Estimates for ideal, clean interfaces

| formula | functional | remark | work of separation [J/m²] |
|---|---|---|---|
| Fm-3m PrH2(110) on P63mc PbI2(0001) [4H polytype] | ML-estimated r2SCAN+rVV10 | this method failed a lab check: work of separation | 0.51 |
| W(110) deposited on ZnTiO3(10−14) (ilmenite structure) | ML-estimated r2SCAN+rVV10 | this method failed a lab check: a work of adhesion's change between two substrates | 2.11 |
| NiSi2(110) (Fm-3m)/Cu2ZnGeS4(110) (I-42m) interface | ML-estimated r2SCAN+rVV10 | this method failed a lab check: work of separation | 0.95 |
| LaZn(110) (Pm-3m)/Lu2WO6(101) (P2/c) interface | ML-estimated r2SCAN+rVV10 | this method failed a lab check: work of separation | 1.7 |
| P63/mmc Pt2B(0001) on Amm2 BaTiO3(010) | ML-estimated r2SCAN+rVV10 | this method failed a lab check: work of separation | 1.29 |
| Cu(111) (Fm-3m)/ScPt(110) (Pm-3m) interface | ML-estimated r2SCAN+rVV10 | - | 2.86 |
| P63/mmc Lu(0001) on Pn-3m Cu2O(110) | ML-estimated r2SCAN+rVV10 | this method failed a lab check: work of separation | 3.35 |
| B13C2(01-15) (R-3m)/Hf(0001) (P6_3/mmc) interface | ML-estimated r2SCAN+rVV10 | - | 4.98 |
| FeNi(100) (P4/mmm)/ScPt(110) (Pm-3m) interface | ML-estimated r2SCAN+rVV10 | - | 3.14 |
| Zn(0001) deposited on SrF2(110) (fluorite structure) | ML-estimated r2SCAN+rVV10 | this method failed a lab check: a work of adhesion's change between two substrates | 0.37 |
| CuAu(101) on SrSnO3(001) (orthorhombic perovskite structure) | ML-estimated r2SCAN+rVV10 | this method failed a lab check: a work of adhesion's change between two substrates | 1.26 |
| Na(110) (Im-3m)/CuGaTe2(110) (I-42d) interface | ML-estimated r2SCAN+rVV10 | this method failed a lab check: work of separation | 1.09 |
| Fd-3m Pd13Te3(111) on Cmcm VB(010) | ML-estimated r2SCAN+rVV10 | - | 4.45 |
| I4/mmm Pt2Si(112) on I4/mcm BaTe2(112) | ML-estimated r2SCAN+rVV10 | this method failed a lab check: work of separation | 1.3 |
| Ga2Se3(010) (Cc)/CdTe(110) (F-43m) interface | ML-estimated r2SCAN+rVV10 | - | 0.4 |
| Ni3S2(10-11) (R32)/FeB(210) (Pnma) interface | ML-estimated r2SCAN+rVV10 | - | 2.09 |
| Th(111) (Fm-3m)/ZrB2(10-11) (P6/mmm) interface | ML-estimated r2SCAN+rVV10 | - | 2.95 |
| Co(111) (Fm-3m)/Sr2Nb5O9(001) (P4/mmm) interface | ML-estimated r2SCAN+rVV10 | - | 1.92 |
| Co(0001) deposited on TaC(001) (rock salt structure) | ML-estimated r2SCAN+rVV10 | this method has passed no lab check, and failed one on pairs that react | 3.17 |
| SrCaGe(100) (Pnma)/Li2ZrF6(10-10) (P-31m) interface | ML-estimated r2SCAN+rVV10 | - | 0.53 |
| P42/n Nb3Si(100) on P-6m2 WN(10-10) | ML-estimated r2SCAN+rVV10 | - | 2.79 |
| V(111) (Im-3m)/PdHg(101) (P4/mmm) interface | ML-estimated r2SCAN+rVV10 | - | 3.27 |
| TiGe2(111) (Fddd)/YGe3(010) (Cmcm) interface | ML-estimated r2SCAN+rVV10 | - | 2.3 |
| K2PtCl4(111) (P4/mmm)/Rb2S(110) (Fm-3m) interface | ML-estimated r2SCAN+rVV10 | - | 0.42 |
| MoO2(100) (P4_2/mnm)/Bi2Se3O10(100) (C2/c) interface | ML-estimated r2SCAN+rVV10 | this method failed a lab check: work of separation | 0.53 |
| I-42m V3S(110) on Im-3m Li(111) | ML-estimated r2SCAN+rVV10 | - | 1.7 |
| P63/mmc Pt2B(0001) on Ibam SiS2(100) | ML-estimated r2SCAN+rVV10 | this method failed a lab check: work of separation | 0.75 |
| HfN(100) (Fm-3m)/Nb3Ge(100) (Pm-3n) interface | ML-estimated r2SCAN+rVV10 | - | 2.77 |
| Tc(10-10) (P6_3/mmc)/Mo2N(001) (I4_1/amd) interface | ML-estimated r2SCAN+rVV10 | - | 4.26 |
| ZrTe3(001) (P2_1/m)/SrSnO3(001) (Pnma) interface | ML-estimated r2SCAN+rVV10 | this method failed a lab check: work of separation | 0.4 |
| TiAl(101) deposited on CaTiO3(001) (orthorhombic perovskite structure) | ML-estimated r2SCAN+rVV10 | this method failed a lab check: a work of adhesion's change between two substrates | 1.87 |
| Ru2Si(100) (Pnma)/BaBr2(001) (Pnma) interface | ML-estimated r2SCAN+rVV10 | this method failed a lab check: work of separation | 0.91 |